Wherever a method is named below, the value is a machine-learned estimate of what it would give, not a calculation or measurement. Some random noise has been added.

Q: What is the estimated HSE06 binding energy E<sub>b</sub> (positive means attraction) for neutral pair from neutral constituents for a substitutional sulfur impurity at the oxygen site paired with interstitial sodium in theta-aluminium oxide? A: 0.0 eV.
For the binding energy (positive if they attract) (between neutral defects) for the F_Sb-B_Ga complex in zincblende GaSb, the estimated HSE06 value is about 0.59 eV.
The entry for Te on O's site next to interstitial Mo in cubic Sc2O3 (Ia-3) records the estimated HSE06 binding energy (positive if they attract) (between neutral defects) as -0.1 eV.
Using estimated r2SCAN, we find that the relaxed work of separation for the interface between Mo (110) and Ga2O3 (100) (β-gallia structure) containing 7.1e14 atoms/cm² of N (remark: not checked against measurements) is 0.4 J/m2.
With exchange and correlation described by estimated HSE06, the E$_{b}$ for neutral defects (positive if bound) for N on O's site next to interstitial Na in monoclinic ZrO2 (P21/c) is about 3.6 eV.
For reference, the estimated HSE06 association energy for neutral defects (positive means attraction) for a pair made of S on the C site and an interstitial Nb atom in 4H-SiC is 1.1 eV.
The estimated HSE06 number for the binding energy E_b (neutral pair from neutral constituents, energy cost of separating the pair) of the Si_As–W_Ga center in CuAu-type In₀.₅Ga₀.₅As (alloy with ordered site occupancy) is 0.4 eV.
Our estimated r2SCAN estimate of the relaxed work of separation (cost per unit area of detaching the film, with the impurity on the more favourable face) for W-ended W2B (001) (CuAl2 type) covered first with O at a dose of 7.3e14 cm^-2 and then with Bi (0001) (remark: not checked against measurements) is 0.4 J/m2.
The estimated r2SCAN functional places the best-site segregation energy for a single Ni interstitial at the boundary between Si (110) and a film of Gd3Si5 (remark: an idealized interface) at -2.11 eV.
In this work, the interface segregation energy (lowest-energy interface site minus semiconductor bulk site) for interstitial Cu at the interface of Si (100) with an overlayer of a-SnO2 (remark: an idealized interface; a learned potential made the glass) at the estimated r2SCAN level is about -0.9 eV.
Estimated relaxed work of adhesion for the TiAl (101)/ZrO2 (210) (polar orthorhombic hafnia structure) stack with 1.3e15 atoms/cm² of N between the layers (remark: this method failed a lab check: a work of adhesion's change between two substrates) (estimated r2SCAN+rVV10): 2.0 J/m2.
We consider the H-Bi pair (H_O–Bi_O) in wurtzite zinc(II) oxide, for which the estimated HSE06 association energy for neutral defects (isolated defects minus complex) is 0.5 eV.
For the complex binding energy (> 0 is attractive) for neutral defects for H on Si's site next to P on Ge's site in zinc-blende SiGe (F-43m, an ordered alloy), the estimated HSE06 value is 1.8 eV.
When the W interstitial bound to the dopant-decorated vacancy Bi4V in diamond cubic silicon is treated with estimated HSE06, the incremental binding energy (separate cluster and interstitial minus the combined complex, all neutral) is 0.26 eV.
